Estimates for ideal, clean interfaces

formula, theory, remark, work of separation [J/m²]
P63/mmc AuSn(0001) on I-42m Cu2ZnGeS4(001), ML-r2SCAN+rVV10, this method failed a lab check: work of separation, 0.84
rock salt-type KBr (001) covered by Co (0001), ML-r2SCAN+rVV10, this method failed a lab check: a work of adhesion's change between two substrates, 0.42
Imma NiFe2O4(100) [spinel (110)] on Fd-3m MgAl2O4(110), ML-r2SCAN+rVV10, -, 4.58
cubic Mo3Si (111)/hexagonal Al5C3N (0001) junction, ML-r2SCAN+rVV10, this method failed a lab check: work of separation, 2.8
orthorhombic HfSi2 (010)/tetragonal Zr3GeO8 (001) junction, ML-r2SCAN+rVV10, this method failed a lab check: work of separation, 3.3
C2/m NbAs2(20-1) on Fm-3m CaO(100), ML-r2SCAN+rVV10, this method failed a lab check: work of separation, 0.67
B2 NdCd (100)/body-centered cubic Nb (110) junction, ML-r2SCAN+rVV10, -, 2.88
MgCu2-type ZrW2 (100)/rhombohedral Sb (0001) junction, ML-r2SCAN+rVV10, -, 2.82
orthorhombic ScSi (001)/cubic HoTl (110) junction, ML-r2SCAN+rVV10, -, 1.97
tetragonal Co2B (211)/cubic ZrN (100) junction, ML-r2SCAN+rVV10, -, 3.05
orthorhombic Cu3Ge (100)/tetragonal Li2CN2 (101) junction, ML-r2SCAN+rVV10, this method failed a lab check: work of separation, 0.45
rhombohedral Th3N4 (0001)/orthorhombic Ba2ZnAs2 (110) junction, ML-r2SCAN+rVV10, -, 0.68
I4/mmm MoSi2(110) on Fm-3m HoAs(100), ML-r2SCAN+rVV10, -, 1.79
cubic Ba3SnO (100)/orthorhombic CoB (210) junction, ML-r2SCAN+rVV10, -, 2.11
monoclinic Cu6Sn5 (110)/body-centered tetragonal Pa (101) junction, ML-r2SCAN+rVV10, -, 3.11
Rh(111) on BN(110) (zinc blende structure), ML-r2SCAN+rVV10, this method failed its lab check, 2.09